Estimates, from a fitted model

For each compound: ML-estimated enthalpy of formation [eV/at.]; ML-estimated average atomic volume [Å³ per atom]
UB3 | -0.55, 10.88
Ni2Ti6Th3Te2S18 | -1.48, 20.7
ThCaO3 | -3.74, 15.24
PuCu | -0.15, 20.2
Mo2Th | -0.02, 20.7
ThSr3Se7 | -1.81, 28.6
U3CeSb7 | -0.74, 26.8
Th2Yb | -0.06, 34.1